Estimates for ideal, clean interfaces

Task: estimate the estimated r2SCAN+rVV10 result for ErAs(100) on top of BP(100) (remark: this method failed a lab check: work of separation).
Answer: work of separation 1.7 J m⁻²

Task: estimate the estimated r2SCAN+rVV10 result for ScAl3(110) on top of AlInN2(100) [wurtzite (11-20)] (remark: this method failed a lab check: work of separation).
Answer: work of separation 2.4 J m⁻²

Q: What does estimated r2SCAN+rVV10 give for Fm-3m MgO(100) on P4/nmm NaMgAs(001)?
A: The work of separation is 0.4 J m⁻².

Q: What does estimated r2SCAN+rVV10 give for Ti3AlC(100) on top of LiPd(0001)?
A: The work of separation is 3.6 J m⁻².

Task: estimate the estimated r2SCAN+rVV10 result for Mo(110) on top of CdCN2(01-12) (remark: this method failed a lab check: work of separation).
Answer: work of separation 2 J m⁻²

Q: What does estimated r2SCAN+rVV10 give for ScSe(100) on top of Rb3AuO(100) (remark: this method failed a lab check: work of separation)?
A: The work of separation is 0.5 J m⁻².

Task: estimate the estimated r2SCAN+rVV10 result for PtSi(100) on top of Ir3Si4(100).
Answer: work of separation 4.3 J m⁻²

Q: What does estimated r2SCAN+rVV10 give for Ag(001) bonded to Li3PO4(010) (remark: this method failed a lab check: a work of adhesion's change between two substrates)?
A: The work of separation is 0.5 J m⁻².

Q: What does estimated r2SCAN+rVV10 give for PrN(100) on top of MgTe(10-10)?
A: The work of separation is 0.6 J m⁻².

Task: estimate the estimated r2SCAN+rVV10 result for ScPt(110) on top of AlTaO4(010) (remark: this method failed a lab check: work of separation).
Answer: work of separation 2.1 J m⁻²

Q: What does estimated r2SCAN+rVV10 give for ZrMo2(111) on top of TaSi2(0001)?
A: The work of separation is 5.2 J m⁻².

Task: estimate the estimated r2SCAN+rVV10 result for In(001) on top of TbVO4(110) (remark: this method failed a lab check: work of separation).
Answer: work of separation 0.6 J m⁻²

Q: What does estimated r2SCAN+rVV10 give for Fm-3m Cu(111) on P4/mmm MnPt(101)?
A: The work of separation is 3.2 J m⁻².

Q: What does estimated r2SCAN+rVV10 give for La(001) on Re-ended ReB2(0001) (rhenium diboride structure) (remark: this method has passed no lab check, and failed one on pairs that react)?
A: The work of separation is 2.9 J m⁻².

Q: What does estimated r2SCAN+rVV10 give for Y(0001) on KBr(001) (rock salt structure) (remark: this method failed a lab check: a work of adhesion's change between two substrates)?
A: The work of separation is 0.4 J m⁻².

Task: estimate the estimated r2SCAN+rVV10 result for TbMg(110) on top of BiSe2(100) (remark: this method failed a lab check: work of separation).
Answer: work of separation 2.4 J m⁻²

Q: What does estimated r2SCAN+rVV10 give for V(110) on top of CrN(100) (remark: this method failed a lab check: work of separation)?
A: The work of separation is 3 J m⁻².

Q: What does estimated r2SCAN+rVV10 give for Pm-3m YZn(100) on R-3m PtCoO2(0001)?
A: The work of separation is 6.1 J m⁻².

Q: What does estimated r2SCAN+rVV10 give for P4/mmm CuAu(101) on Fm-3m HoTe(100)?
A: The work of separation is 1.7 J m⁻².

Task: estimate the estimated r2SCAN+rVV10 result for ZrRu(111) on top of Pr2O2S(0001) (remark: this method failed a lab check: work of separation).
Answer: work of separation 1.9 J m⁻²

Q: What does estimated r2SCAN+rVV10 give for Ru(0001) bonded to anatase-structured TiO2(101) (remark: this method failed a lab check: a work of adhesion's change between two substrates)?
A: The work of separation is 1.4 J m⁻².

Task: estimate the estimated r2SCAN+rVV10 result for HoS(100) on top of Ta(100).
Answer: work of separation 2.2 J m⁻²

Task: estimate the estimated r2SCAN+rVV10 result for Ag2ZnSnS4(103) on top of Sr2Sn(100).
Answer: work of separation 1.9 J m⁻²

Q: What does estimated r2SCAN+rVV10 give for PdSb2(100) on top of Ca4As2O(001) (remark: this method failed a lab check: work of separation)?
A: The work of separation is 1.1 J m⁻².

Q: What does estimated r2SCAN+rVV10 give for InP(100) on top of Cs2S(001)?
A: The work of separation is 0.7 J m⁻².

Task: estimate the estimated r2SCAN+rVV10 result for Fm-3m Ag(100) on R3m NiS(10-11).
Answer: work of separation 1.5 J m⁻²

Q: What does estimated r2SCAN+rVV10 give for Nb2C(011) on top of Pd4Se(100)?
A: The work of separation is 4.2 J m⁻².

Q: What does estimated r2SCAN+rVV10 give for Cmcm BaCu4S3(010) on I4/mmm CsAuCl3(112)?
A: The work of separation is 0.6 J m⁻².

Q: What does estimated r2SCAN+rVV10 give for La(001) bonded to RhSi(001) (remark: this method has passed no lab check, and failed one on pairs that react)?
A: The work of separation is 2.9 J m⁻².